Estimated by a model fitted to DFT

{"compound": "LuPd(111)/Pb₂ZrTiO₆(110) [perovskite (100)]", "method": "ML-r²SCAN+rVV10", "remark": "this method failed a lab check: work of separation", "work of separation (WoS) [J m⁻²]": 2.5}
{"compound": "Pbcn Mo2C(010) on P63mc Ru7B3(10-10)", "method": "ML-r²SCAN+rVV10", "work of separation (WoS) [J m⁻²]": 4.9}
{"compound": "MoP(0001)/Gd₃BiO₃(100)", "method": "ML-r²SCAN+rVV10", "remark": "this method failed a lab check: work of separation", "work of separation (WoS) [J m⁻²]": 2.9}
{"compound": "P63/mcm Ti5Si3(10-11) on R-3m RbLuSe2(0001)", "method": "ML-r²SCAN+rVV10", "remark": "this method failed a lab check: work of separation", "work of separation (WoS) [J m⁻²]": 0.5}
{"compound": "FePd(101)/Co₂FeSi(110)", "method": "ML-r²SCAN+rVV10", "work of separation (WoS) [J m⁻²]": 3.5}
{"compound": "P-62m TaN(11-20) on Fm-3m HoTe(100)", "method": "ML-r²SCAN+rVV10", "work of separation (WoS) [J m⁻²]": 1.7}
{"compound": "MnO₂(100)/Ge(111)", "method": "ML-r²SCAN+rVV10", "work of separation (WoS) [J m⁻²]": 1.6}
{"compound": "P63/mmc Os(0001) on Pm-3m BaMoO3(110)", "method": "ML-r²SCAN+rVV10", "work of separation (WoS) [J m⁻²]": 1.8}
{"compound": "F-43m Li2AgSb(110) on I41/a BaAu2O4(112)", "method": "ML-r²SCAN+rVV10", "work of separation (WoS) [J m⁻²]": 2.9}
{"compound": "Ba₃SnO(110)/Co₂MnAl(110)", "method": "ML-r²SCAN+rVV10", "work of separation (WoS) [J m⁻²]": 1.3}
{"compound": "SrNb₄O₆(001)/Ti₂O(0001)", "method": "ML-r²SCAN+rVV10", "work of separation (WoS) [J m⁻²]": 2.8}
{"compound": "YZn(110)/LiAlSi(110)", "method": "ML-r²SCAN+rVV10", "remark": "this method failed a lab check: work of separation", "work of separation (WoS) [J m⁻²]": 1.9}
{"compound": "LaMg(110)/ZrOS(110)", "method": "ML-r²SCAN+rVV10", "remark": "this method failed a lab check: work of separation", "work of separation (WoS) [J m⁻²]": 2}
{"compound": "CdTe(110)/Ca₃WO₆(101̄)", "method": "ML-r²SCAN+rVV10", "work of separation (WoS) [J m⁻²]": 0.5}
{"compound": "AuSn(0001)/YRh₂(110)", "method": "ML-r²SCAN+rVV10", "work of separation (WoS) [J m⁻²]": 3.2}
{"compound": "FeNi(100)/monoclinic BiVO₄(010)", "method": "ML-r²SCAN+rVV10", "remark": "this method failed a lab check: work of separation", "work of separation (WoS) [J m⁻²]": 2.1}